# Neural-network predictions (not calculations)

At the ML-r2SCAN with HSE06 band edges level, CaAl2 on 4H-SiC(000-1) (remark: this method failed a lab check) shows an n-type Schottky barrier of 1.94 eV.

At the ML-r2SCAN with HSE06 band edges level, a NbS/GaN(10-10) Schottky junction (remark: this method failed a lab check) shows an n-type Schottky barrier of 0.84 eV.

At the ML-r2SCAN with HSE06 band edges level, Ti3Ir on Si(001), with segregated Au (remark: this method failed a lab check) shows an n-type Schottky barrier of 0.34 eV.

According to ML-r2SCAN with HSE06 band edges, a Ti5Si3/ZnO(0001) Schottky junction (remark: this method failed a lab check) has an n-type Schottky barrier of -0.82 eV.

At the ML-r2SCAN with HSE06 band edges level, a Pd5B2/ZnTe(110) Schottky junction (remark: this method failed a lab check) shows an n-type Schottky barrier of 1.15 eV.

According to ML-r2SCAN with HSE06 band edges, a Co/Ge(111) Schottky junction (remark: this method failed a lab check) has an n-type Schottky barrier of 0.62 eV.

At the ML-r2SCAN with HSE06 band edges level, a PdIn/β-Ga2O3(010) Schottky junction (remark: this method failed a lab check) shows an n-type Schottky barrier of 1.00 eV.

According to ML-r2SCAN with HSE06 band edges, a NiBi2/AlGaN2(000-1) Schottky junction (remark: this method failed a lab check) has an n-type Schottky barrier of 2.60 eV.

At the ML-r2SCAN with HSE06 band edges level, a LaSe/3C-SiC(100) Schottky junction (remark: this method failed a lab check) shows an n-type Schottky barrier of 0.71 eV.

At the ML-r2SCAN with HSE06 band edges level, YCu5 on c-BN(110) (remark: this method failed a lab check) shows an n-type Schottky barrier of 2.56 eV.

According to ML-r2SCAN with HSE06 band edges, RuAl on GaSb(110) (remark: this method failed a lab check) has an n-type Schottky barrier of 0.41 eV.

According to ML-r2SCAN with HSE06 band edges, NiBi2 on SiGe(110) (remark: this method failed a lab check) has an n-type Schottky barrier of 0.75 eV.

According to ML-r2SCAN with HSE06 band edges, MoNi3 on 6H-SiC(0001) (remark: this method failed a lab check) has an n-type Schottky barrier of 1.27 eV.

According to ML-r2SCAN with HSE06 band edges, a Ca2In/CdSe(10-10) Schottky junction (remark: this method failed a lab check) has an n-type Schottky barrier of -0.47 eV.

At the ML-r2SCAN with HSE06 band edges level, RhBi2 on ZnO(0001) (remark: this method failed a lab check) shows an n-type Schottky barrier of -0.52 eV.

According to ML-r2SCAN with HSE06 band edges, a NbIr3/ZnO(0001) Schottky junction (remark: this method failed a lab check) has an n-type Schottky barrier of -0.32 eV.